Throughout this document, values are a machine-learned model's estimates of what the named functional would produce, not calculations or measurements. Some random noise has been added.

The segregation energy (best interface site versus semiconductor bulk, negative values favour pile-up) for an interstitial S atom at the interface of Yb on Si(110) (remark: an idealized interface), according to ML-r2SCAN, is -5.06 eV.
Turning to Te occupying one Si site placed at the Eu-on-Si(001) interface (remark: an idealized interface), the ML-r2SCAN segregation energy per atom (most stable interface position minus a position inside the semiconductor) amounts to -5.4 eV.
For reference, the ML-r2SCAN segregation energy (energy change on moving the dopant from inside the semiconductor to its most stable interface site) for an interstitial Au atom at the interface between Sr (fcc) and Si(001) (remark: an idealized interface) is about -4.1 eV.
The ML-r2SCAN number for the interfacial segregation energy of a single Mo interstitial at the VPt (relaxed from COD 1538690)/SiGe(110) interface (remark: an idealized interface) is -2.17 eV.
At the ML-r2SCAN level, the segregation energy per dopant atom for Zn at an interstitial site placed at the LaRh3-on-Si(111) interface (remark: an idealized interface) is -2.2 eV.
The entry for substitutional Ge placed at the YC2 (relaxed from COD 1532420)-on-Si(110) interface (remark: an idealized interface) records the ML-r2SCAN segregation energy per atom (most stable interface position minus a position inside the semiconductor) as -0.6 eV.
Method: ML-r2SCAN; property: interface segregation energy (lowest-energy interface site minus semiconductor bulk site); structure: Ni3Ge on Ge(110) with the C interstitial at the interface (remark: an idealized interface); value: -2.03 eV.
[ML-r2SCAN] The segregation energy per dopant atom for the PdSn4/Si(110) interface with As at a site normally held by Si (remark: an idealized interface) is -1.36 eV.
If you need the solute segregation energy (energy with the dopant at its preferred interface site less that with it in the semiconductor) for Al at an interstitial site at the interface of Ge(001) with an overlayer of Y (remark: an idealized interface), ML-r2SCAN gives -3.25 eV.
The energy of segregation (dopant at the optimal interface site minus dopant in the semiconductor) obtained with ML-r2SCAN for interstitial Cl at the plane of contact between Zr5Ge3 and Si(111) (remark: an idealized interface) is -4.1 eV.
For Mn at an interstitial site in the interfacial region of Al/Si(111) (remark: an idealized interface), we find the ML-r2SCAN segregation energy (energy change on moving the dopant from inside the semiconductor to its most stable interface site) to be -2.6 eV.
With ML-r2SCAN, the dopant segregation energy (positive if the dopant prefers the semiconductor interior to every interface site) for one Ga atom in place of a host Si atom at the buried interface of NbGe2-covered Si(001) (remark: an idealized interface) is -1.2 eV.
The ML-r2SCAN segregation energy (best interface site versus semiconductor bulk, negative values favour pile-up) for Se substituting for Ge at the interface between TiN (rock salt) and Ge(001) (remark: an idealized interface) is -3.8 eV.
For a single In atom replacing Si at the interface of Au on Si(001) (remark: an idealized interface), the segregation energy at the ML-r2SCAN level of theory is about -1.40 eV.
Property: dopant segregation energy; system: the H interstitial placed at the PtGe2 (CaCl2 type)-on-Ge(111) interface (remark: an idealized interface); ML-r2SCAN value: -1.2 eV.
Modelling Fe at an interstitial site located at the SiGe(001)/La boundary (remark: an idealized interface) with ML-r2SCAN, one finds that the segregation energy (energy change on moving the dopant from inside the semiconductor to its most stable interface site) is -2.7 eV.
Next is the Ti3Rh5/SiGe(110) heterointerface hosting the Zn interstitial (remark: an idealized interface), where ML-r2SCAN puts the segregation energy (negative when the best interface site is more stable than a site inside the semiconductor) at -2.28 eV.
We consider substitutional Se at an interface site in the YCu5/Si(001) stack (remark: an idealized interface), for which the ML-r2SCAN segregation energy (dopant energy at the best interface site minus that inside the semiconductor) is -1.94 eV.
